Estimates, from a fitted model

compound | ML-estimated work function φ [eV]
O8PdSnSr4, 4.25
V2.4Ta0.6S4, 4.88
CdPt2, 4.77
Ge2NCl5, 5.32
Au2Si, 4.86
fluorine (space group Fm-3m), 6.61
Pr(InTe2)3, 4.75
CaNi1.96Co0.04As2, 3.72
CuSr, 2.66
C3In4, 3.93
BaFSeZn, 4.31
BrSn, 4.45
La0.63Ca0.37B6, 2.68
Ag2B2FGdN2Se2 (space group P21/c), 4.65
Ga0.4In0.6Se, 4.63
Sr0.99Pr0.01, 2.56
CsFe2P2, 1.55
ZrS1.4Se0.6, 5.30
Pt0.85Ge0.15O2, 6.70
Fe0.76Cr0.19O (space group Fm-3m), 4.37